Estimated by a model fitted to DFT

formula	case	method	remark	transition level for +2/+1 relative to the VBM [eV]
wurtzite GaN	Mg_Ga-Re_Ga pair	ML-estimated HSE06	shallow levels aren't counted	1.1